Learned estimates of DFT results for real and hypothetical materials (not simulated directly):

- TiTaGe2As2 [P4mm]: ML-r²SCAN interband ε_2 at 5 eV 16.4
- Zr2Mn3Al9 [Cmcm]: ML-r²SCAN opaque-surface solar absorptance α_sol 43.6 %